# Predictions of a model fitted to DFT for materials that may not exist

| crystal | symmetry | case | theory | lattice thermal conductivity including grain-boundary scattering (100 nm grains) [W/m-K] |
|---|---|---|---|---|
| CaZnSrF₆ | P-31c, trigonal | T/K = 300 | ML-r2SCAN+U | 1.96 |
| NiAg₂O₂ | C2/c, monoclinic | T/K = 300 | ML-r2SCAN+U | 2.62 |
| Mn₄CdTe₅ | P3m1, trigonal | T/K = 300 | ML-r2SCAN+rVV10 | 1.94 |
| Ba₃K₅AsP₂O₄F₆ | Amm2, orthorhombic | T/K = 300 | ML-r2SCAN | 0.75 |
| CrBa₂N₃ | P-1, triclinic | T/K = 300 | ML-r2SCAN | 2.11 |
| CrMnLiO₄ | P3₁21, trigonal | T/K = 300 | ML-r2SCAN+U | 8.8 |
| CrHgTb₃S₇ | P6₃, hexagonal | T/K = 300 | ML-r2SCAN | 0.89 |
| Bi₄Ag₄Zr₃ | I-42m, tetragonal | T/K = 300 | ML-r2SCAN | 1.48 |
| Sc₄N₂SeS₂ | C2/m, monoclinic | T/K = 300 | ML-r2SCAN | 5.5 |
| MoLi₆N₄ | P4₂/nmc, tetragonal | T/K = 300 | ML-r2SCAN | 6.8 |
| Cs₃LaC₃O₉ | Ama2, orthorhombic | T/K = 300 | ML-r2SCAN | 0.59 |
| Y2O(CN2)2 | C2/c | at 300 K | ML-r2SCAN | 3.54 |
| BeSiAsP | Cc, monoclinic | T/K = 300 | ML-r2SCAN+rVV10 | 21.2 |
| DyMoO4H | P21/c | at 300 K | ML-r2SCAN | 2.76 |
| Sr5Bi3O12Cl | P63 | at 300 K | ML-r2SCAN+U | 0.85 |
| K₂GeI₆O₁₈ | R-3, rhombohedral | T/K = 300 | ML-r2SCAN | 1.28 |
| Nd₂SrO₄ | Pnma, orthorhombic | T/K = 300 | ML-r2SCAN | 1.83 |
| InMgAgSe₃ | Cm, monoclinic | T/K = 300 | ML-r2SCAN+rVV10 | 0.84 |
| Ag2In2SiSe6 | Cc | at 300 K | ML-r2SCAN | 0.429 |
| TaAg₃Se₃S | I-4m2, tetragonal | T/K = 300 | ML-r2SCAN+rVV10 | 0.77 |
| NbTaSi₂N₆ | Pbcn, orthorhombic | T/K = 300 | ML-r2SCAN | 7.5 |
| CaCuAsS₄ | P222₁, orthorhombic | T/K = 300 | ML-r2SCAN | 0.78 |
| CsRb8Cd2SnPb4Au2 | C2/m | at 300 K | ML-r2SCAN | 0.330 |
| FeNb₃Se₆O₂ | P4₃22, tetragonal | T/K = 300 | ML-r2SCAN | 2.96 |